Values estimated by a neural network for possibly hypothetical materials (not first-principles results)

At the ML-r2SCAN+rVV10 with HSE06 band edges level, Ir(111) on a scheelite-structured CaMoO4(001) substrate shows an electron Schottky barrier of 1.0 eV. At the ML-r2SCAN+rVV10 with HSE06 band edges level, Mo(110) on a matlockite-structured LaOBr(001) substrate shows an electron Schottky barrier of 1.2 eV. At the ML-r2SCAN+rVV10 with HSE06 band edges level, Tl(0001) on an Al2O3(0001) (corundum type) substrate shows an electron Schottky barrier of 4.8 eV. According to ML-r2SCAN+rVV10 with HSE06 band edges, Nb(110) on a rock salt-structured KBr(110) substrate has an electron Schottky barrier of 1.3 eV. According to ML-r2SCAN+rVV10 with HSE06 band edges, Al(001) on K-ended KMgF3(001) (cubic perovskite structure) has an electron Schottky barrier of 4.4 eV. According to ML-r2SCAN+rVV10 with HSE06 band edges, CuPd(110) on BaO-ended BaTiO3(001) (cubic perovskite structure) has an electron Schottky barrier of 2.0 eV. At the ML-r2SCAN+rVV10 with HSE06 band edges level, Rh(001) on an orthorhombic perovskite-structured YAlO3(001) substrate shows an electron Schottky barrier of 3.9 eV. According to ML-r2SCAN+rVV10 with HSE06 band edges, Zn(0001) on a calcite-structured MgCO3(10−14) substrate has an electron Schottky barrier of 2.5 eV. According to ML-r2SCAN+rVV10 with HSE06 band edges, Ru(0001) on an orthorhombic perovskite-structured NaTaO3(010) substrate has an electron Schottky barrier of 0.5 eV. According to ML-r2SCAN+rVV10 with HSE06 band edges, TiN(001) on a Hf-terminated orthorhombic perovskite-structured SrHfO3(101) substrate has an electron Schottky barrier of 1.6 eV. At the ML-r2SCAN+rVV10 with HSE06 band edges level, CuZn(110) on a delafossite-structured CuAlO2(01−12) substrate shows an electron Schottky barrier of 1.7 eV. At the ML-r2SCAN+rVV10 with HSE06 band edges level, Au(001) on MgTiO3(0001) (ilmenite structure) shows an electron Schottky barrier of 3.1 eV. At the ML-r2SCAN+rVV10 with HSE06 band edges level, Mo(110) on a zircon-structured YVO4(110) substrate shows an electron Schottky barrier of 0.4 eV. According to ML-r2SCAN+rVV10 with HSE06 band edges, Ga(010) on a TiO2-terminated cubic perovskite-structured BaTiO3(001) substrate has an electron Schottky barrier of 0.0 eV. According to ML-r2SCAN+rVV10 with HSE06 band edges, V(110) on InTaO4(010) (wolframite structure) has an electron Schottky barrier of 1.1 eV. At the ML-r2SCAN+rVV10 with HSE06 band edges level, W(110) on YAlO3(100) (orthorhombic perovskite structure) shows an electron Schottky barrier of 3.0 eV. According to ML-r2SCAN+rVV10 with HSE06 band edges, Ni(111) on a bixbyite-structured Y2O3(110) substrate has an electron Schottky barrier of 2.5 eV. At the ML-r2SCAN+rVV10 with HSE06 band edges level, Ba(110) on LaPO4(010) (monazite structure) shows an electron Schottky barrier of 1.8 eV. At the ML-r2SCAN+rVV10 with HSE06 band edges level, W(110) on KCl(110) (rock salt structure) shows an electron Schottky barrier of 2.1 eV. At the ML-r2SCAN+rVV10 with HSE06 band edges level, Bi(0001) on a fluorite-structured BaF2(111) substrate shows an electron Schottky barrier of 3.9 eV. According to ML-r2SCAN+rVV10 with HSE06 band edges, La(001) on a Zr-terminated orthorhombic perovskite-structured CaZrO3(010) substrate has an electron Schottky barrier of 0.9 eV. At the ML-r2SCAN+rVV10 with HSE06 band edges level, Pt3Sn(111) on HfGeO4(001) (scheelite structure) shows an electron Schottky barrier of 2.1 eV. At the ML-r2SCAN+rVV10 with HSE06 band edges level, Tl(0001) on a fluorite-structured CaF2(111) substrate shows an electron Schottky barrier of 3.2 eV. According to ML-r2SCAN+rVV10 with HSE06 band edges, Y(0001) on an orthorhombic perovskite-structured YAlO3(100) substrate has an electron Schottky barrier of 2.3 eV. At the ML-r2SCAN+rVV10 with HSE06 band edges level, Co(0001) on a rhombohedral trifluoride-structured AlF3(01−12) substrate shows an electron Schottky barrier of 2.3 eV. According to ML-r2SCAN+rVV10 with HSE06 band edges, Au(001) on Ta3N5(110) (pseudobrookite structure) has an electron Schottky barrier of 0.6 eV. At the ML-r2SCAN+rVV10 with HSE06 band edges level, Al(111) on ScPO4(100) (zircon structure) shows an electron Schottky barrier of 1.6 eV. At the ML-r2SCAN+rVV10 with HSE06 band edges level, Zn(0001) on Al2SiO5(001) (andalusite structure) shows an electron Schottky barrier of 3.2 eV. According to ML-r2SCAN+rVV10 with HSE06 band edges, Nb(110) on a lithium metasilicate-structured Li2SiO3(100) substrate has an electron Schottky barrier of 2.1 eV. At the ML-r2SCAN+rVV10 with HSE06 band edges level, Bi(0001) on a β-NaFeO2-structured MgSiN2(010) substrate shows an electron Schottky barrier of 3.1 eV. At the ML-r2SCAN+rVV10 with HSE06 band edges level, Ti(0001) on a ZrO2(111) (baddeleyite type) substrate shows an electron Schottky barrier of 0.9 eV. According to ML-r2SCAN+rVV10 with HSE06 band edges, Cu(001) on an orthorhombic perovskite-structured CaTiO3(100) substrate has an electron Schottky barrier of 0.2 eV.